Machine-learning estimates, not calculations

Fddd TiSi2(111) on P21/c MoO2(10-1) / ML-predicted r²SCAN+rVV10 / work of separation 1.7 J/m²
Al(111)/B6O(0001) / ML-predicted r²SCAN+rVV10 (remark: this method failed a lab check: work of separation) / work of separation 2.7 J/m²